Rough figures, taken from calculations and perturbed at random

Crystal, Space group, System, Functional, Remark, Result
HfZrO4, Pc, "Ga occupying one Hf site immediately neighbouring a single W atom replacing Hf, an ordered alloy", approximate HSE06, a level of Ga_Hf–W_Hf may be missing, binding energy of the complex formed via Ga_Hf(-1) + W_Hf(+1) → Ga_Hf–W_Hf(0) 0.42 eV
4H-SiC, -, complex of Al replacing a Si atom and an Al_Si substitution, approximate HSE06, -, transition level below conduction band (0/-1) 2.51 eV
monoclinic Ga2O3, -, Be occupying one Ga site and the Si_Ga substitutional defect on neighbouring sites, approximate HSE06, -, transition level above valence band (+1/0) 1.32 eV
α-quartz SiO2, -, extra Cu atom between lattice sites directly beside substitutional C on the O site, approximate HSE06, the host may rearrange around C_O–Cu_i(-3); C_O–Cu_i(-3) may not be converged, transition level above valence band (-1/-3) 7.93 eV